Every entry in this file is a machine-learned estimate of what the listed functional would return, not a calculated or measured result. Some random noise has been added.

Our ML-predicted HSE06 hybrid DFT estimate of the association energy for neutral pair from neutral constituents (positive if bound) for a lithium dopant on a silicon site complexed with niobium in an interstitial position in zinc blende SiGe (F-43m, alloy with ordered site occupancy) is about 2.1 eV.
Our ML-predicted HSE06 hybrid DFT estimate of the total association energy (energy released when the vacancy and all dopants come together, all species neutral) for a cluster of three B and one Se substituted next to a vacancy in α-Ge is 2.4 eV.
We report the ML-predicted HSE06 hybrid DFT Eb (neutral pair from neutral constituents, energy cost of separating the pair) for the Ga_Si–Bi_Si complex in zincblende GeSi (ordered alloy) as about 1.3 eV.
ML-predicted HSE06 hybrid DFT predicts the binding energy E$_b$ (positive if bound) for neutral pair from neutral constituents for the Zr$_\text{Si}$-Cr$_\text{i}$ complex in zinc-blende SiGe (F$\bar{4}$3m, cubic, an ordered alloy) to be about 0.8 eV.
The entry for the (V_Si + Re_Si) complex in Si records the ML-predicted HSE06 hybrid DFT binding energy (positive if they attract) (between neutral defects) as 2.2 eV.
Estimated binding energy (positive if they attract) (between neutral defects) for Cl on Ge's site next to interstitial Ru in diamond-cubic Ge (Fd-3m) (ML-predicted HSE06 hybrid DFT): 2.0 eV.
We consider C at an interstitial site added to the Zn4V cluster in Ge (remark: all defects neutral), for which the ML-predicted HSE06 hybrid DFT stepwise interstitial binding energy is 2.71 eV.
ML-predicted HSE06 hybrid DFT pair binding energy (energy released on pairing) for neutral pair from neutral constituents for manganese on a lattice site complexed with tungsten at an interstitial site in silicon-I: 2.6 eV.
For Al at an interstitial site bound to a complex of one vacancy and two In on adjoining lattice sites in silicon-I (remark: all defects neutral), the stepwise interstitial binding energy at the ML-predicted HSE06 hybrid DFT level of theory is 3.11 eV.
For Ag at the Ge position neighboring As at the Si position in zinc-blende SiGe (an ordered alloy), ML-predicted HSE06 hybrid DFT gives the binding energy (positive if they attract) (between neutral defects) as 1.40 eV.
In the case of the Mg-Pt pair (Mg_Si–Pt_i) in zinc-blende Si0.5Ge0.5 (an ordered alloy), the binding energy (positive if they attract) (between neutral defects) from ML-predicted HSE06 hybrid DFT is 1.9 eV.
Note on S on Si's site next to interstitial N in zinc-blende SiGe (F-43m, an ordered alloy): binding energy of the complex for neutral pair from neutral constituents (energy cost of separating the pair) with ML-predicted HSE06 hybrid DFT is 1.3 eV.
